Throughout this document, values are a machine-learned model's estimates of what the named functional would produce, not calculations or measurements. Some random noise has been added.

Here the binding energy (positive if they attract) (between neutral defects) for a nickel–copper defect pair (Ni_Ga–Cu_i) in gallium(III) antimonide is given by surrogate DFT-HSE06 as 0.9 eV.
In the case of a pair made of a Mo substitutional on Ce and an Y substitutional on Ce in ceria (cerium dioxide), the binding energy for neutral pair from neutral constituents (> 0 is attractive) from surrogate DFT-HSE06 is about 0.96 eV.
If surrogate DFT-HSE06 is used for a Bi–Cl defect pair (Bi_{O}–Cl_{O}) in C-type yttrium oxide, the resulting Eb for neutral pair from neutral constituents (isolated defects minus complex) is 2.8 eV.
For a system consisting of zirconium at an interstitial site complexed with a palladium atom occupying a titanium lattice site in tetragonal strontium titanium oxide, the surrogate DFT-HSE06 binding energy (positive if they attract) (between neutral defects) is 7.3 eV.
Going by surrogate DFT-HSE06, the complex binding energy (neutral pair from neutral constituents, positive if bound) for the N-Se pair (N(i)–Se(O)) in rutile (titanium dioxide) should be about 1.4 eV.
Estimated E_bind (> 0 is attractive) for neutral pair from neutral constituents for an Au interstitial defect complexed with a Zn interstitial in indium gallium zinc oxide (P2/m, ordered alloy) (surrogate DFT-HSE06): 0.6 eV.
At the surrogate DFT-HSE06 level, the Eb (energy released on pairing) for neutral defects for lithium at an interstitial site adjacent to a strontium atom occupying a silicon lattice site in 4H-SiC is about 2.9 eV.
For interstitial Au next to interstitial W in monoclinic ZrO2 (P21/c), the pairing energy for neutral defects (isolated defects minus complex) at the surrogate DFT-HSE06 level of theory is about 3.1 eV.
Entry for the nickel–antimony complex (Niᵢ–Sb_O) in rutile GeO₂: surrogate DFT-HSE06 binding energy Eb for neutral pair from neutral constituents (isolated defects minus complex) = 1.9 eV.
For the Pd(Sn)–O(i) complex in rutile SnO2, the association energy (neutral defects, isolated defects minus complex) expected from surrogate DFT-HSE06 is 0.63 eV.
With surrogate DFT-HSE06, the binding energy (positive if they attract) (between neutral defects) for the Al self-interstitial complexed with the Cr interstitial in rhombohedral LaAlO<sub>3</sub> (R-3c, No. 167) is 1.92 eV.
Surrogate DFT-HSE06 | C on O's site next to interstitial Fe in ZrSiO4 (I41/amd) | E$_{bind}$ (positive = bound) for neutral pair from neutral constituents | about 4.9 eV
Surrogate DFT-HSE06 E_bind (> 0 is attractive) for neutral pair from neutral constituents for the V_Ga–C_Ga center in GaSb (gallium(III) antimonide): 0.8 eV.
We consider a Pd dopant on a La site next to a Se dopant on an O site (Pd(La)–Se(O)) in rhombohedral lanthanum aluminum oxide (No. 167), for which the surrogate DFT-HSE06 binding energy (positive if they attract) (between neutral defects) is 2.58 eV.
